Mg6PtAu (R-3m, rhombohedral)
functional: ML-r2SCAN
compression modulus: 67 GPa

SrLa2Y3In12 (Pm, monoclinic)
functional: ML-r2SCAN
compression modulus: 54 GPa